Surrogate-model predictions for known or invented materials (not calculations)

bilayer MoCoTeO6 by ML-r²SCAN+rVV10 (remark: this method failed a lab check) => work of separation 0.543 J/m²
bilayer TaSe2I2 by ML-r²SCAN+rVV10 (remark: this method failed a lab check) => work of separation 0.233 J/m²
bilayer PbAs2S4 by ML-r²SCAN+rVV10 (remark: this method failed a lab check) => work of separation 0.296 J/m²
bilayer TlGeS by ML-r²SCAN+rVV10 (remark: this method failed a lab check) => work of separation 0.322 J/m²